Predictions of a model fitted to DFT for real and hypothetical materials:

monoclinic La₂Pr₂Re₆B₇P₇ in #6 by ML-DFT (r2SCAN) -> bulk modulus B 169 GPa
Cd(0001)/MoSSe monolayer (S side down) junction by ML-r2SCAN+rVV10 with HSE06 band edges (remark: this method failed a lab check) -> n-type Schottky barrier height 0.17 eV